Estimates, from a fitted model

For each compound: ML-estimated band-gap energy [electron volts]; ML-estimated Debye temperature [K]; ML-estimated energy of formation [eV/at.]; ML-estimated total thermal conductivity [W/(m K)]
Ca2 Ga2 Ge5 Ni1 O16 | 4.3 440 -2.21 2.74
Ag3 Sb1 Se4 | 0.71 150 -0.15 0.435
BaSb2ZnTe5 | 0.73 170 -0.61 0.50
SmSb₀.₁₆Bi₁.₈₄ClO₄ | 2.3 280 -2.16 1.52
Cu₁.₈₅Bi₀.₁₅O | 2.2 200 -0.58 1.82
Eu1 Na6 S4 | 2.1 300 -1.49 2.39
Ce₀.₉₈Sm₀.₀₂O₂ | 3.2 450 -3.80 10.3
Al0.01Sb0.99PS4 | 2.3 210 -0.28 1.55